Estimated by a model fitted to DFT

estimated HSE06 predicts that Al on Ga's site next to B on Ga's site in beta-Ga2O3 has a fixed-charge binding energy (q = +1) of 0.04 eV.
surrogate HSE06 predicts that Se at a site normally held by N adjacent to an empty N lattice site in wurtzite GaN (P63mc) has a binding energy associated with Se_N(+1) + v_N(0) → Se_N–v_N(+1) of 0.58 eV.
ML-estimated HSE06 predicts that Sc on Hf's site next to Te on O's site in monoclinic HfO2 (remark: shallow levels aren't counted) has a thermodynamic +3/+1 level above the valence band of 1.61 eV.
ML-r2SCAN predicts that the 0 state of Cd on interstitial sites in Al2O3 (R-3c) (corundum) has a migration energy of 1.37 eV.
ML-HSE06 predicts that Si on O's site next to Zn on In's site in bixbyite In2O3 (Ia-3) has a binding energy (positive if they attract) (Fermi level at mid-gap) of 3.94 eV.
ML-predicted HSE06 gives the Ti-on-Zr substitution and a single C interstitial on neighbouring sites in monoclinic ZrO2 (P21/c) a binding energy for all-neutral constituents of 0.88 eV.
estimated HSE06 gives selenium in place of one carbon atom beside a C_Si substitution in 4H-SiC a binding energy (positive if they attract) (C_Si(0) + Se_C(0) → C_Si–Se_C(0)) of 2.09 eV.
surrogate HSE06 predicts that one Ta atom in place of a host Ga atom as a nearest neighbour of the Ta-on-Ga substitution in zinc-blende GaP (F-43m) has a binding energy associated with Ta_Ga(+1) + Ta_Ga(+2) → Ta_Ga–Ta_Ga(+3) of -0.57 eV.